Machine-learning estimates, not calculations

{"compound": "tetragonal MnIr(112)/cubic AlAs(100)", "method": "ML-estimated r2SCAN+rVV10", "remark": "this method failed a lab check: work of separation", "work of separation [J/m²]": 2.63}
{"compound": "cubic LaNi2(111)/rhombohedral YOF(0001)", "method": "ML-estimated r2SCAN+rVV10", "remark": "this method failed a lab check: work of separation", "work of separation [J/m²]": 0.63}
{"compound": "tetragonal Nb5Te4(110)/tetragonal HfO2(001)", "method": "ML-estimated r2SCAN+rVV10", "remark": "this method failed a lab check: work of separation", "work of separation [J/m²]": 0.99}
{"compound": "tetragonal Hf3Ge(100)/cubic RuAl(110)", "method": "ML-estimated r2SCAN+rVV10", "work of separation [J/m²]": 3.98}
{"compound": "RuAl(110) on LaGaO3(010) (orthorhombic perovskite structure)", "method": "ML-estimated r2SCAN+rVV10", "remark": "this method failed a lab check: a work of adhesion's change between two substrates", "work of separation [J/m²]": 2.39}
{"compound": "F-43m InP(111)A on P-3m1 Ac2O3(0001)", "method": "ML-estimated r2SCAN+rVV10", "work of separation [J/m²]": 1.2}
{"compound": "cubic DyH2(111)/cubic TbHg(110)", "method": "ML-estimated r2SCAN+rVV10", "work of separation [J/m²]": 1.56}
{"compound": "cubic Bi2Ir2O7(100)/tetragonal NbP(001)", "method": "ML-estimated r2SCAN+rVV10", "work of separation [J/m²]": 3.8}
{"compound": "monoclinic Ni5Ge3(110)/orthorhombic Ca2SiO4(100)", "method": "ML-estimated r2SCAN+rVV10", "remark": "this method failed a lab check: work of separation", "work of separation [J/m²]": 1.21}
{"compound": "orthorhombic KCuO2(010)/trigonal PbSb2O6(10-12)", "method": "ML-estimated r2SCAN+rVV10", "work of separation [J/m²]": 0.76}
{"compound": "cubic PbSe(111)/cubic Ar(110)", "method": "ML-estimated r2SCAN+rVV10", "work of separation [J/m²]": 0.14}
{"compound": "rhombohedral NiS(02-21)/rhombohedral GeTe(11-20)", "method": "ML-estimated r2SCAN+rVV10", "remark": "this method failed a lab check: work of separation", "work of separation [J/m²]": 0.76}
{"compound": "monoclinic TiO(20-1)/orthorhombic Sc2S3(001)", "method": "ML-estimated r2SCAN+rVV10", "remark": "this method failed a lab check: work of separation", "work of separation [J/m²]": 1.17}
{"compound": "cubic LaSe(100)/tetragonal Ta4N5(001)", "method": "ML-estimated r2SCAN+rVV10", "work of separation [J/m²]": 1.38}
{"compound": "cubic Au(111)/cubic TbMg(100)", "method": "ML-estimated r2SCAN+rVV10", "work of separation [J/m²]": 3.22}
{"compound": "Ta(110) on SrMoO4(112) (scheelite structure)", "method": "ML-estimated r2SCAN+rVV10", "remark": "this method failed a lab check: a work of adhesion's change between two substrates", "work of separation [J/m²]": 1.9}